Formula, Symmetry, Case, Functional, Remark, Result
In2MgSiN4, "Pc, #7", -, ML-r2SCAN+rVV10, -, net magnetization 0.000 μ_B/atom
tetragonal Hf2Si(101)/trigonal SnSe2(0001), -, -, ML-r2SCAN+rVV10, -, interface dipole potential step ΔV -2.00 eV
CuPd(110)/TiO2-terminated BaTiO3(001) interface, -, -, ML-r2SCAN+rVV10, this method failed a lab check, W_adh (upper limit 2 × metal surface energy) 1.45 J/m2
MgV16Ni7As8O48, P-1, -, ML-r2SCAN+U, -, bandgap pressure coefficient αP -4 meV/GPa
a-Ni–Ta (54 at.% Ni and 46 at.% Ta), -, -, ML-r²SCAN, a learned potential made the glass, bond length (mean) 2.711 Å
NbZrO4F, "P-4, #81", -, ML-r²SCAN, -, energy offset between the first and second valence bands 0.030 eV
BaGa2O4, C2/m, "F on O's site, in the growth that favours it most", ML-r2SCAN+rVV10 with HSE06 band edges, further charges may be stable, ΔEf(q = +1) with the Fermi energy at the VBM -2.38 eV
Ba-Zn compound Ba5Zn2, "Cccm, #66", -, ML-r²SCAN, -, visible light transmittance of a 10 nm film 46.1 %